Output of a DFT surrogate for materials that may not exist

With ML-r2SCAN+rVV10, we obtain for Ti-ended Ti5Si3(10−11) with a Ni(001) overlayer (remark: this method failed a lab check) an interfacial work of separation of 4.57 J m-2.

Calculations on La7RhSb7Se8 [P422] with ML-r2SCAN+rVV10 yield a formation energy of -1.60 eV/atom.

Calculations on SrTiO3/BaZr0.5Sn0.5O3 on PbSn0.5Ti0.5O3(001) with an ML model of a dielectric-dependent hybrid + spin-orbit coupling (remark: this method failed a lab check) yield a VBO (SrTiO3 − BaZr0.5Sn0.5O3) of 0.83 eV.

Calculations on Cl on O's site in BaZn2(AsO4)2 [P21/c] (in the growth that favours it most) with ML-r2SCAN with HSE06 band edges (remark: further charges may be stable) yield a formation energy ΔEf with the Fermi level at the center of the bandgap of 1.30 eV.

With ML-r2SCAN+rVV10 on a learned potential's paths, we obtain for selenium interstitial migration in NdSe6Y3 [F-43m] (path: the easiest) a diffusion barrier of 0.48 eV.

Calculations on CaLaO4Sc [R-3] with ML-r2SCAN yield a low-frequency dielectric constant of 20.8.

With ML-RPBE, we obtain for the Cu4NiZr(100) surface [Pmma] an O adsorption energy (RPBE) of -1.38 eV.

With ML-r2SCAN+rVV10, we obtain for S4WZn2 [P3m1] (remark: without LO-TO splitting) a top zone-centre optical mode of 437 1/cm.